Predictions of a model fitted to DFT for real and hypothetical materials.

formula  space group  system  theory  remark  IP [eV]
C2H4O2TeS  Pc  (010) surface  ML-r2SCAN+rVV10  -  5.5
monoclinic Ce2Cs3S6Tl  C2/m  (31-1) facet  ML-r2SCAN+rVV10  -  4.2
monoclinic SrAl(HAsO4)(AsO4)·2H2O  P21  (10-1) facet  ML-r2SCAN+rVV10  -  7.2
monoclinic BiCuGaO6P  Cc  (131) facet  ML-DFT (r2SCAN)  -  5.2
monoclinic GeRbSbTe3  P21/m  (012) facet  ML-r2SCAN+rVV10  -  4.3
monoclinic Ga2N4Sr3  C2/c  (101) facet  ML-DFT (r2SCAN)  -  2.7
hexagonal AcF3  P63/mmc  (11-21) facet  ML-DFT (r2SCAN)  -  8.3
orthorhombic LaO4Sb  Fdd2  (110) facet  ML-DFT (r2SCAN)  -  6.5
Ga2O3  Pbcn  (100) surface  ML-DFT (r2SCAN)  -  6.8
rhombohedral CsGdO2  R-3m  (10-14) facet  ML-DFT (r2SCAN)  -  3.3
tetragonal BeCdSe2  I-42d  (102) facet  ML-DFT (r2SCAN)  -  6.1
SrNbO3  P-1  (011) surface  ML-DFT (r2SCAN)  -  2.9
monoclinic BaCu2GeO4  C2/c  (001) facet  ML-DFT (r2SCAN)  -  3.7
Sr3CuGe4O8  P21  (210) surface  ML-r2SCAN+rVV10  -  4.1
Ho2O3  P-3m1  (01-13) surface  ML-DFT (r2SCAN)  4f levels left out  5.7
AlSBr  P-3m1  (0001) surface  ML-r2SCAN+rVV10  -  6.9
orthorhombic O4SbVZn  Pbam  (110) facet  ML-r2SCAN+rVV10  -  4.6
monoclinic MgNi4O8Zn  C2/m  (001) facet  ML-r2SCAN+U  -  5.4
hexagonal MgO  P6222  (10-12) facet  ML-r2SCAN+rVV10  -  4.9
Cs2Sr2ZrTi2O8F2  Fmm2  (100) surface  ML-r2SCAN+rVV10  -  2.7
monoclinic I2Te2V  C2/m  (001) facet  ML-r2SCAN+D4  -  5.3
SrBa2As2  R-3m  (0001) surface  ML-DFT (r2SCAN)  -  2.2
orthorhombic AlBe2S2Sb  Imm2  (100) facet  ML-r2SCAN+rVV10  -  5.4
monoclinic Ca2Fr7H11  C2/m  (110) facet  ML-r2SCAN+rVV10  -  3.6
monoclinic Na2S3Zn2  P21/c  (10-1) facet  ML-DFT (r2SCAN)  -  4.9
orthorhombic As3Bi3O16PTa  Pnna  (010) facet  ML-DFT (r2SCAN)  -  7.2
orthorhombic MgNiO12Ta4  Cmmm  (010) facet  ML-DFT (r2SCAN)  -  7.2
triclinic KSb2Se4  P-1  (10-1) facet  ML-DFT (r2SCAN)  -  4.4
monoclinic Cu2Se  P21/c  (100) facet  ML-r2SCAN+rVV10  -  4.7
monoclinic FeNbRbSe3  P21/m  (100) facet  ML-DFT (r2SCAN)  -  1.8
orthorhombic P2Rb2Ti  Ibam  (011) facet  ML-DFT (r2SCAN)  -  2.8
C4H7N3O2S  P2/c  (011) surface  ML-DFT (r2SCAN)  -  5.8